Approximate values: calculated results with some random noise added.

If you need the (2 0 -1) in-plane migration barrier (upper bound) for N migration by the interstitial mechanism in Ga2O3 (C2/m, β-phase, charge +3), approximate r²SCAN gives about 1.75 eV.
The electron barrier height shift for a-Ti0.50Si0.50/Si (contact sample 3, dopant: Ga_Si, plane 4, site 1, NN: 4 Si), according to approximate r²SCAN (VASP, relaxed), is 0.61 eV.
Result for As_C–O_C in cubic C (carbon) (Fd-3m, cubic) (remark: As_C–O_C(0) has rearranged away from the named sites), approximate HSE06 level, pair binding energy (energy released on pairing) for neutral defects: 4.83 eV.
The entry for In_Ge–H_i in germanium-I records the approximate HSE06 pair binding energy (energy released on pairing) for neutral defects as 1.81 eV.
